GaSiSe<sub>3</sub> in R-3
functional: ML-r²SCAN+rVV10
estimated band gap: 1.26 eV